At the ML-r²SCAN+rVV10 level, the cubic LaPb₃(100)/cubic LuRh₂(110) interface (remark: this method failed a lab check) shows a work of interfacial separation of 2.88 J m⁻². At the ML-r²SCAN level, monoclinic Sc₇MnGa₂CN₃ (space group P2/c, monoclinic) shows a shear elastic modulus of 88 GPa. According to ML-r²SCAN+rVV10, bilayer Nb₃SiTe₆ (remark: this method failed a lab check) has an interlayer separation energy of 0.360 J m⁻². At the ML-r²SCAN level, Mo4PdAu3C2 (space group P-3m1) shows a formation energy of -0.09 eV per atom.